Surrogate-model predictions

CrB-type TaB (010) on a hexagonal Nb₃S₄ (10-10) substrate by ML-r2SCAN+rVV10 → work of separation 3.12 J/m²
hexagonal Tm (0001) on a rhombohedral B₆As (0001) substrate by ML-r2SCAN+rVV10 (remark: this method failed a lab check: work of separation) → work of separation 3.88 J/m²
cubic GeTe (111) on a wurtz-stannite Cu₂MgSiS₄ (010) substrate by ML-r2SCAN+rVV10 → work of separation 0.37 J/m²
cubic Ir (111) on a rock-salt InTe (100) substrate by ML-r2SCAN+rVV10 → work of separation 2.01 J/m²
orthorhombic Hf₃AlN (001) on a tetragonal NbP (103) substrate by ML-r2SCAN+rVV10 → work of separation 3.42 J/m²
TaN (10-10) [P-6m2] on an orthorhombic perovskite SrRuO₃ (010) substrate by ML-r2SCAN+rVV10 → work of separation 2.41 J/m²
I4/mmm HfH2(101) on Ibam SiS2(010) by ML-r2SCAN+rVV10 (remark: this method failed a lab check: work of separation) → work of separation 0.36 J/m²
P63/m Nb3Se4(10-10) on Pm-3m FeCo(110) by ML-r2SCAN+rVV10 → work of separation 1.96 J/m²
P-6m2 ZrTe(11-20) on Pm-3m TmIn3(111) by ML-r2SCAN+rVV10 → work of separation 1.48 J/m²
orthorhombic AlGaN₂ (100) [wurtzite (11-20)] on an orthorhombic K₂S₃ (010) substrate by ML-r2SCAN+rVV10 → work of separation 0.91 J/m²
Pnma BiCuS2(001) on Pnma GeS(100) by ML-r2SCAN+rVV10 → work of separation 0.37 J/m²
monoclinic Y₂SiO₅ (11-1) on a trigonal CaMg₂Bi₂ (0001) substrate by ML-r2SCAN+rVV10 → work of separation 1.16 J/m²
fcc Pd (100) on an orthorhombic CaBr₂ (010) substrate by ML-r2SCAN+rVV10 (remark: this method failed a lab check: work of separation) → work of separation 0.84 J/m²
fcc Cu (110) on a trigonal TiSe₂ (0001) substrate by ML-r2SCAN+rVV10 → work of separation 1.35 J/m²
cubic MgAg (100) on an orthorhombic IrGe (011) substrate by ML-r2SCAN+rVV10 → work of separation 2.44 J/m²
Sr(111) on BaO(110) (rock salt structure) by ML-r2SCAN+rVV10 (remark: this method failed a lab check: a work of adhesion's change between two substrates) → work of separation 0.88 J/m²
antifluorite Rh₂P (111) on an orthorhombic BaZnOS (001) substrate by ML-r2SCAN+rVV10 (remark: this method failed a lab check: work of separation) → work of separation 0.82 J/m²
P63/mcm Y5Ge3(10-10) on I4/mmm Cs2HgO2(001) by ML-r2SCAN+rVV10 (remark: this method failed a lab check: work of separation) → work of separation 1.16 J/m²
bcc Li (100) on a cubic LaSn₃ (100) substrate by ML-r2SCAN+rVV10 → work of separation 1.89 J/m²
ferroelectric orthorhombic ZrO₂ (210) on an orthorhombic Ge₂ON₂ (110) substrate by ML-r2SCAN+rVV10 → work of separation 2.25 J/m²
half-Heusler TmNiSb (110) on a cubic HfPdSn (100) substrate by ML-r2SCAN+rVV10 → work of separation 2.44 J/m²
face-centered cubic Ag (100) on a rock-salt PaAs (100) substrate by ML-r2SCAN+rVV10 → work of separation 1.79 J/m²
orthorhombic RuB₂ (100) on a hexagonal BaAgSb (11-20) substrate by ML-r2SCAN+rVV10 (remark: this method failed a lab check: work of separation) → work of separation 1.68 J/m²
hexagonal Cd (0001) on a β-FeSi₂ (110) substrate by ML-r2SCAN+rVV10 (remark: this method failed a lab check: work of separation) → work of separation 1.49 J/m²